Estimates for ideal, clean interfaces

[ML-predicted r2SCAN+rVV10] TiN(001)/Sc2Si2O7(110) (remark: this method failed a lab check: a work of adhesion's change between two substrates): separation work = 0.94 J/m^2
[ML-predicted r2SCAN+rVV10] RuB2(001) [Pmmn] on top of SrZn2P2(0001) [P-3m1] (remark: this method failed a lab check: work of separation): ideal work of separation (W_sep) = 2.32 J/m^2
[ML-predicted r2SCAN+rVV10] MoP2(111) [Cmc21] on top of PtSe2(0001) [P-3m1]: ideal work of separation (W_sep) = 0.59 J/m^2
[ML-predicted r2SCAN+rVV10] Pd20Te7(01-12) [R-3] on top of NiSb(10-11) [P63/mmc]: ideal work of separation (W_sep) = 2.4 J/m^2
[ML-predicted r2SCAN+rVV10] BaCu2O2(100) [I41/amd] on top of PdF4(100) [Fdd2]: ideal work of separation (W_sep) = 3.36 J/m^2
[ML-predicted r2SCAN+rVV10] P6/mmm YCo5(10-10) on R-3m LiCoO2(0001) (remark: this method failed a lab check: work of separation): ideal work of separation (W_sep) = 1.55 J/m^2
[ML-predicted r2SCAN+rVV10] TiO(001) [C2/m] on top of PtGe2(010) [Pnnm]: ideal work of separation (W_sep) = 2.02 J/m^2
[ML-predicted r2SCAN+rVV10] Pm-3m TmAu(110) on P-1 HfZrO4(001) [baddeleyite (001)] (remark: this method failed a lab check: work of separation): ideal work of separation (W_sep) = 2.01 J/m^2
[ML-predicted r2SCAN+rVV10] Cmcm NiB(010) on P42/mnm TiO2(100) (remark: this method failed a lab check: work of separation): ideal work of separation (W_sep) = 0.84 J/m^2
[ML-predicted r2SCAN+rVV10] W(110) on VSi-ended V3Si(001) (A15 structure) (remark: this method has passed no lab check, and failed one on pairs that react): separation work = 5.44 J/m^2
[ML-predicted r2SCAN+rVV10] Ta2N(0001) [P-31m] on top of BaAg2(011) [Imma]: ideal work of separation (W_sep) = 2.19 J/m^2
[ML-predicted r2SCAN+rVV10] LiI(100) [Fm-3m] on top of WSe2(0001) [P63/mmc]: ideal work of separation (W_sep) = 0.26 J/m^2
[ML-predicted r2SCAN+rVV10] CuZn(110)/Si-ended RuSi(111) (remark: this method has passed no lab check, and failed one on pairs that react): separation work = 2.63 J/m^2
[ML-predicted r2SCAN+rVV10] HfZrO4(102) [P21] [ferroelectric hafnia (210)] on top of SnSe(100) [Pnma]: ideal work of separation (W_sep) = 0.66 J/m^2
[ML-predicted r2SCAN+rVV10] Pnma PtSi(011) on Pm-3m ZrRu(100): ideal work of separation (W_sep) = 4.04 J/m^2
[ML-predicted r2SCAN+rVV10] Mo2C(010) [Pbcn] on top of BiGaO3(100) [Pcca] (remark: this method failed a lab check: work of separation): ideal work of separation (W_sep) = 2.63 J/m^2